ML-r²SCAN+rVV10 gives I4/mmm MoSi2(101) on R-3 ZnGeO3(0001) a shortest distance across of 1.84 Å.
ML-HSE06 predicts that orthorhombic ScTaIr2Sb2 (Pmn21, No. 31) has a birefringence of 0.029.